Machine-learning estimates, not calculations

Formula & Case & Functional & Pair binding energy (isolated defects minus complex) for EF at midgap [eV] \\
\hline
Si & Ga_Si-Al_Si & ML-HSE & -0.38 \\